Al1 Cu1 Ni1 in P3m1, trigonal / ML-DFT-r2SCAN / density of states at the Fermi energy including spin-orbit interaction: 0.367 per eV per atom
Ge1 Y2 Zn3 in Pmm2, orthorhombic / ML-DFT-r2SCAN / density of states at the Fermi energy including spin-orbit interaction: 0.550 per eV per atom
Mo4 W3 Zr2 in Pmmn, orthorhombic / ML-DFT-r2SCAN / density of states at the Fermi energy including spin-orbit interaction: 0.500 per eV per atom
Sc4GaS3 in I4/mmm / ML-r²SCAN+rVV10 / density of states at the Fermi energy including spin-orbit interaction: 0.258 per eV per atom
Ta4BiLa5 in P4/mmm / ML-DFT-r2SCAN / density of states at the Fermi energy including spin-orbit interaction: 0.95 per eV per atom
N1 O1 Zr6 in P-31c, trigonal / ML-DFT-r2SCAN / density of states at the Fermi energy including spin-orbit interaction: 0.601 per eV per atom
Co2 Ge1 Ta1 in I4/mmm, tetragonal / ML-DFT-r2SCAN / density of states at the Fermi energy including spin-orbit interaction: 0.418 per eV per atom
CaRh4In2Ge4 in I-42m / ML-DFT-r2SCAN / density of states at the Fermi energy including spin-orbit interaction: 0.096 per eV per atom
Al4 Ba3 Ir7 La1 Si8 in I4/mmm, tetragonal / ML-DFT-r2SCAN / density of states at the Fermi energy including spin-orbit interaction: 0.365 per eV per atom
Au1 Ga2 Mn1 Ni2 Pt2 in Pmm2, orthorhombic / ML-DFT-r2SCAN / density of states at the Fermi energy including spin-orbit interaction: 0.386 per eV per atom
La2VPd3Sb4 in P-4m2 / ML-DFT-r2SCAN / density of states at the Fermi energy including spin-orbit interaction: 0.317 per eV per atom
Ca3 Ga8 Pd3 in C2/m, monoclinic / ML-DFT-r2SCAN / density of states at the Fermi energy including spin-orbit interaction: 0.278 per eV per atom